Surrogate-model predictions

| compound | symmetry | case | functional | remark | result |
|---|---|---|---|---|---|
| zinc-blende GaSb | - | interstitial Be diffusion, neutral charge state | ML-r2SCAN | - | migration barrier 0.7 eV |
| monoclinic HfO2 | P21/c | W on Hf's site next to W on Hf's site | estimated HSE06 | - | binding energy (positive if they attract) (W_Hf(+2) + W_Hf(+2) → W_Hf–W_Hf(+4)) -0.59 eV |
| monoclinic ZrO2 | P2_1/c | W_Zr–Sc_Zr pair | surrogate HSE06 | - | binding energy (positive if they attract) (Sc_Zr(-1) + W_Zr(-1) → Sc_Zr–W_Zr(-2)) -0.13 eV |
| ordered Hf0.5Zr0.5O2 | Pc | Fe_Zr–Al_Hf pair, ordered mixed crystal | surrogate HSE06 | - | binding energy (positive if they attract) (Al_Hf(-1) + Fe_Zr(-2) → Al_Hf–Fe_Zr(-3)) -0.08 eV |
| ceria (CeO2) | Fm-3m | In on Ce's site next to Sc on Ce's site | ML-estimated HSE06 | - | binding energy (positive if they attract) (In_Ce(-1) + Sc_Ce(+1) → In_Ce–Sc_Ce(0)) 0.81 eV |
| β-Ga2O3 | - | P_O–Fe_Ga pair | estimated HSE06 | shallow levels aren't counted | transition level above valence band (+1/0) 2.49 eV |
| β-Si3N4 | P6_3/m | Zr_Si–Ag_Si pair | ML-HSE06 | shallow levels aren't counted | transition level above valence band (-1/-2) 2.22 eV |
| InGaZnO4 | P2/m | Zr_Ga–Sr_In pair, ordered mixed crystal | ML-predicted HSE06 | - | binding energy (positive if they attract) (between neutral defects) 2.92 eV |
| Cu2O | Pn-3m | Al on Cu's site next to Ge on Cu's site | ML-HSE06 | - | binding energy (positive if they attract) (between neutral defects) 0.26 eV |
| quartz (SiO2) | P3_221 | Li_Si–Al_Si pair | ML-estimated HSE06 | - | binding energy (positive if they attract) (Fermi level at the conduction band's bottom) -2.41 eV |
| tetragonal SrTiO3 | - | V_O-mediated Ga_O diffusion, 1+ charge state | estimated r2SCAN | - | migration barrier 1.67 eV |
| sinoite (Si2N2O) | - | Fe_i–Co_i pair | ML-predicted HSE06 | - | binding energy (positive if they attract) (Co_i(+1) + Fe_i(0) → Co_i–Fe_i(+1)) 0.55 eV |
| hexagonal BN | - | interstitial K diffusion, 1+ charge state | ML-predicted r2SCAN | - | migration barrier 0.3 eV |
| diamond cubic Si | Fd-3m | Te_Si–Ag_Si pair | ML-predicted HSE06 | shallow levels aren't counted | transition level above valence band (+2/+1) 0.03 eV |
| zinc-blende SiGe | F-43m | As on Si's site next to S on Si's site, an ordered alloy | ML-predicted HSE06 | shallow levels aren't counted | transition level above valence band (+2/+1) 0.37 eV |
| theta-Al2O3 | C2/m | H_i–P_O pair | ML-HSE06 | - | binding energy (positive if they attract) (P_O(-1) + H_i(-1) → P_O–H_i(-2)) -0.36 eV |
| zincite (ZnO) | - | Sn_Zn–Nb_Zn pair | ML-HSE06 | - | binding energy (positive if they attract) (Nb_Zn(+1) + Sn_Zn(+2) → Nb_Zn–Sn_Zn(+3)) -0.68 eV |
| alpha-SnO | P4/nmm | As on O's site next to Ge on Sn's site | ML-HSE06 | - | binding energy (positive if they attract) (Fermi level at the valence band's top) 0.43 eV |
| fluorite-type CaF2 | - | V_Ca-mediated Cu_Ca diffusion, 2- charge state | surrogate r2SCAN | - | migration barrier 1.87 eV |
| wurtzite AlN | - | Si_N–O_N pair | ML-HSE06 | - | binding energy (positive if they attract) (Fermi level at mid-gap) 0.74 eV |
| ZB GaAs | - | V_Ga–Ag_Ga pair | estimated HSE06 | - | binding energy (positive if they attract) (Ag_Ga(-1) + v_Ga(-1) → Ag_Ga–v_Ga(-2)) 0.46 eV |
| C | Fd-3m | Cl_i–C_i pair | surrogate HSE06 | - | binding energy (positive if they attract) (C_i(0) + Cl_i(+1) → C_i–Cl_i(+1)) 3.74 eV |
| rutile SnO2 | P42/mnm | As on O's site next to Ga on Sn's site | ML-HSE06 | shallow levels aren't counted | transition level below conduction band (+4/+2) 1.44 eV |
| zinc-blende ZnTe | - | interstitial C diffusion, neutral charge state | ML-estimated r2SCAN | - | migration barrier 0.63 eV |
| zircon-type ZrSiO4 | - | Cu_i–V_Zr pair | ML-estimated HSE06 | shallow levels aren't counted | transition level above valence band (-2/-3) 3.48 eV |
| bixbyite Y2O3 | - | Ti_Y–Cu_Y pair | ML-estimated HSE06 | shallow levels aren't counted | transition level below conduction band (+2/+1) 5.24 eV |
| tungstenite (WS2) | P6_3/mmc | V_S–Ga_W pair | ML-HSE06 | - | binding energy (positive if they attract) (between neutral defects) 1.06 eV |
| zinc-blende InP | F-43m | Ga on P's site next to Re on In's site | ML-estimated HSE06 | - | binding energy (positive if they attract) (Fermi level at mid-gap) 1.47 eV |
| wurtzite GaN | P6_3mc | Ti_Ga–Ta_Ga pair | ML-estimated HSE06 | shallow levels aren't counted | transition level above valence band (+3/+2) 1.84 eV |
| cubic Sc2O3 | - | Na_i–N_O pair | surrogate HSE06 | shallow levels aren't counted | transition level above valence band (+5/+3) 1.17 eV |
| rhombohedral YOF | - | interstitial Au diffusion, 1+ charge state | ML-predicted r2SCAN | - | migration barrier 1.39 eV |
| anatase (TiO2) | - | Te_O–Nb_Ti pair | ML-predicted HSE06 | - | binding energy (positive if they attract) (Nb_Ti(+1) + Te_O(+6) → Nb_Ti–Te_O(+7)) -0.51 eV |